Estimates for ideal, clean interfaces

hexagonal YSi$_2$(11$\bar{2}$0)/tetragonal TaO$_2$(110) junction by ML-predicted r2SCAN+rVV10 -> ideal work of separation (W$_{sep}$) 1.5 J m-2
P4/mbm Mo3B2(201) on Cmcm ZrSi2(010) by ML-predicted r2SCAN+rVV10 -> ideal work of separation (W$_{sep}$) 4 J m-2
P-31m Li2ZrF6(10-10) on Fm-3m LuN(100) by ML-predicted r2SCAN+rVV10 -> ideal work of separation (W$_{sep}$) 0.9 J m-2
CuAu(101) on MoN(0001) (δ-MoN structure) by ML-predicted r2SCAN+rVV10 (remark: this method has passed no lab check, and failed one on pairs that react) -> separation work 2.1 J m-2
trigonal ZrSe$_2$(0001)/orthorhombic RuSb$_2$(110) junction by ML-predicted r2SCAN+rVV10 -> ideal work of separation (W$_{sep}$) 0.4 J m-2
cubic ScPt$_3$(111)/tetragonal K$_2$MgH$_4$(001) junction by ML-predicted r2SCAN+rVV10 (remark: this method failed a lab check: work of separation) -> ideal work of separation (W$_{sep}$) 0.7 J m-2
trigonal Co$_2$AlSi$_2$(11$\bar{2}$0)/cubic Pd(100) junction by ML-predicted r2SCAN+rVV10 -> ideal work of separation (W$_{sep}$) 4.1 J m-2
cubic BeSe(110)/rhombohedral GaGeTe(0001) junction by ML-predicted r2SCAN+rVV10 -> ideal work of separation (W$_{sep}$) 0.2 J m-2